Estimates, from a fitted model

Columns: ML-estimated volume per atom [Å^3]; ML-estimated highest phonon frequency [cm⁻¹]
Cu2SbH9In2S3As2 | 15.8 1902
monoclinic V₄NaNdO₁₂ (#14) | 13.9 991
RuBiCa₂S₆ | 22 383
orthorhombic B₆ClK₂O₁₀Rb (#19) | 13.5 1496
Y₈Ca₂H₂O₁₅ | 13.0 1209
CdCs₂GeTe₄ | 39 233
Ba₂O₂F | 19.4 478
SnYNa₃S₅ | 23 340